Estimates for ideal, clean interfaces

{"compound": "tetragonal Cu2ZnGeS4 (001) with an orthorhombic ZnAs (100) overlayer", "method": "ML-estimated r²SCAN+rVV10", "ideal work of separation [J/m2]": 0.65}
{"compound": "C2/m Hf2Te(100) on Pm-3m NdZn(110)", "method": "ML-estimated r²SCAN+rVV10", "ideal work of separation [J/m2]": 1.91}
{"compound": "tetragonal PbF4 (001) with a tetragonal KrF2 (112) overlayer", "method": "ML-estimated r²SCAN+rVV10", "ideal work of separation [J/m2]": 0.24}
{"compound": "cubic ZrW2 (110) with a hexagonal Ti2AlC (0001) overlayer", "method": "ML-estimated r²SCAN+rVV10", "ideal work of separation [J/m2]": 4.42}
{"compound": "Pm-3m NbIr3(100) on P4/nmm TmOI(001)", "method": "ML-estimated r²SCAN+rVV10", "remark": "this method failed a lab check: work of separation", "ideal work of separation [J/m2]": 1.12}
{"compound": "P63/mmc Ti3Al(0001) on Pmc21 ScAlN2(100) [wurtzite (11-20)]", "method": "ML-estimated r²SCAN+rVV10", "remark": "this method failed a lab check: work of separation", "ideal work of separation [J/m2]": 3.17}
{"compound": "orthorhombic MgB4 (001) with a hexagonal Mo2GaC (0001) overlayer", "method": "ML-estimated r²SCAN+rVV10", "remark": "this method failed a lab check: work of separation", "ideal work of separation [J/m2]": 5.32}
{"compound": "tetragonal BaTe2 (100) with a hexagonal Nb2AlC (10-10) overlayer", "method": "ML-estimated r²SCAN+rVV10", "remark": "this method failed a lab check: work of separation", "ideal work of separation [J/m2]": 1.05}
{"compound": "tetragonal FePt (001) with a cubic LaMg3 (111) overlayer", "method": "ML-estimated r²SCAN+rVV10", "ideal work of separation [J/m2]": 3.06}
{"compound": "rhombohedral RbLuO2 (10-14) with a cubic CoSi2 (110) overlayer", "method": "ML-estimated r²SCAN+rVV10", "remark": "this method failed a lab check: work of separation", "ideal work of separation [J/m2]": 0.76}
{"compound": "tetragonal ZnCN2 (110) with an orthorhombic Nb2B3 (010) overlayer", "method": "ML-estimated r²SCAN+rVV10", "remark": "this method failed a lab check: work of separation", "ideal work of separation [J/m2]": 1.77}
{"compound": "P-6m2 LiPd(10-11) on C2/c Ta2O5(100)", "method": "ML-estimated r²SCAN+rVV10", "remark": "this method failed a lab check: work of separation", "ideal work of separation [J/m2]": 1.66}
{"compound": "cubic MnSe (100) with a hexagonal Mo2GaC (0001) overlayer", "method": "ML-estimated r²SCAN+rVV10", "remark": "this method failed a lab check: work of separation", "ideal work of separation [J/m2]": 2.32}
{"compound": "cubic HoHg (111) with a cubic ThRh3 (111) overlayer", "method": "ML-estimated r²SCAN+rVV10", "ideal work of separation [J/m2]": 3.17}
{"compound": "cubic ErAs (100) with a monoclinic MoO2 (010) overlayer", "method": "ML-estimated r²SCAN+rVV10", "ideal work of separation [J/m2]": 1.3}
{"compound": "Pm-3m TiRe(100) on Cc Cu2SiSe3(010)", "method": "ML-estimated r²SCAN+rVV10", "remark": "this method failed a lab check: work of separation", "ideal work of separation [J/m2]": 3.45}
{"compound": "Fm-3m Pt(111) on P63/mmc K3As(0001)", "method": "ML-estimated r²SCAN+rVV10", "remark": "this method failed a lab check: work of separation", "ideal work of separation [J/m2]": 1.12}
{"compound": "R-3c Al2O3(0001) on P4/nmm LaSF(001)", "method": "ML-estimated r²SCAN+rVV10", "ideal work of separation [J/m2]": 1.13}
{"compound": "orthorhombic Fe3Al2Si4 (001) with a cubic V (111) overlayer", "method": "ML-estimated r²SCAN+rVV10", "ideal work of separation [J/m2]": 5.14}
{"compound": "cubic Au (100) with a hexagonal NbB2 (10-11) overlayer", "method": "ML-estimated r²SCAN+rVV10", "ideal work of separation [J/m2]": 2.64}
{"compound": "Sc(0001) on PtCoO2(01−12) (delafossite structure)", "method": "ML-estimated r²SCAN+rVV10", "remark": "this method has passed no lab check, and failed one on pairs that react", "ideal work of separation [J/m2]": 4.34}
{"compound": "film of CuAu (101) on HfO2 (100) (polar orthorhombic hafnia type)", "method": "ML-estimated r²SCAN+rVV10", "remark": "this method failed a lab check: a work of adhesion's change between two substrates", "ideal work of separation [J/m2]": 0.9}
{"compound": "cubic Ni3Si (111) with a tetragonal VNi3 (101) overlayer", "method": "ML-estimated r²SCAN+rVV10", "ideal work of separation [J/m2]": 4.71}
{"compound": "hexagonal NbAu2 (10-10) with a cubic MgCu2 (100) overlayer", "method": "ML-estimated r²SCAN+rVV10", "ideal work of separation [J/m2]": 3.48}